Machine-learning estimates, not calculations

Calculations on In on Hf's site next to Se on O's site in monoclinic HfO2 (P21/c) with ML-HSE06 hybrid DFT (remark: shallow levels aren't counted) yield a transition level ε(7+/5+) measured from the VBM of 0.4 eV. Calculations on O_Ge–Cd_Ge in quartz-type GeO₂ with surrogate HSE06 hybrid DFT yield a pair binding energy (Fermi level at the host's own trapped hole's level, isolated defects minus complex) of 0.84 eV. Calculations on Mnᵢ–Cuᵢ in Si with ML-estimated HSE06 hybrid DFT yield a pair binding energy (Cuᵢ⁰ + Mnᵢ⁰ -> (Cuᵢ–Mnᵢ)⁰, isolated defects minus complex) of 0.87 eV. With surrogate HSE06 hybrid DFT, we obtain for P_O–Al_Ti in rutile O₂Ti (remark: shallow levels aren't counted) a transition level ε(4+/2−) measured from the VBM of 2.23 eV. Calculations on Znᵢ–V_O in OZn with ML-predicted HSE06 hybrid DFT yield a pair binding energy (neutral defects, isolated defects minus complex) of 0.85 eV. With ML-estimated HSE06 hybrid DFT, we obtain for Feᵢ–B_Ga in CuAu-I ordered In₀.₅Ga₀.₅As (#115) (ordered alloy) a pair binding energy (neutral defects, isolated defects minus complex) of 0.11 eV. With ML-estimated HSE06 hybrid DFT, we obtain for O on N's site next to interstitial F in BN (F-43m) (remark: shallow levels aren't counted) a transition level ε(+/0) measured down from the CBM of 5.59 eV. Calculations on migration of the Hf interstitial in fluorite-type CaF₂ (#225) (q=+4) with surrogate r2SCAN meta-GGA yield a migration barrier of 3.02 eV. With estimated HSE06 hybrid DFT, we obtain for V_Al–Ba_Al in rhombohedral AlLaO₃ (#167) a pair binding energy (Ba_Al⁺ + V_Al³⁻ -> (Ba_Al–V_Al)²⁻, isolated defects minus complex) of 1.85 eV. Calculations on migration of the Sc interstitial in bixbyite O₃Y₂ (#206) (q=+1) with surrogate HSE06 hybrid DFT yield a migration barrier of 1.64 eV. With ML-estimated HSE06 hybrid DFT, we obtain for Mg on Zn's site next to a vacancy of Zn in zinc-blende ZnSe (F-43m) a pair binding energy (neutral defects, isolated defects minus complex) of 0.23 eV. With ML-predicted HSE06 hybrid DFT, we obtain for S on Ge's site next to interstitial Na in diamond-cubic Ge (Fd-3m) a pair binding energy (S_Ge⁰ + Naᵢ⁺ -> (S_Ge–Naᵢ)⁺, isolated defects minus complex) of 0.63 eV. Calculations on Cr migration by the interstitial mechanism in C (Fd-3m) (diamond-cubic, charge 0) with ML-r2SCAN meta-GGA yield a migration barrier of 3.03 eV. Calculations on vanadium migration by the interstitial mechanism in WSe2 (P63/mmc) (bulk 2H, charge +2) with estimated HSE06 hybrid DFT yield a migration barrier of 1.52 eV. Calculations on Cl_C–As_C in 3C-CSi with ML-HSE06 hybrid DFT (remark: shallow levels aren't counted) yield a transition level ε(4+/3+) measured from the VBM of 0.92 eV. With ML-HSE06 hybrid DFT, we obtain for Re_Si–N_O in N₂OSi₂ (#36) a pair binding energy (N_O⁻ + Re_Si⁻ -> (N_O–Re_Si)²⁻, isolated defects minus complex) of -0.43 eV.